ML estimates.

ML-DFT-r2SCAN predicts that tetragonal YTi2Ga4 (I4/mmm) has a hydrostatic bulk modulus of 103 GPa.

ML-DFT-r2SCAN gives CuNbF6 (R-3m) a vibrational free energy (298 K) of -4 meV/atom.

ML-r2SCAN+U shifted to the HSE06 gap predicts that CoMn(TaO4)2 (P21/m) has a refractive index at long wavelengths of 2.3.

ML-r2SCAN+U and HSE06 predicts that tetragonal Mg3CoFe8O16 (P-4m2) has a largest longitudinal g of 2 mV m/N.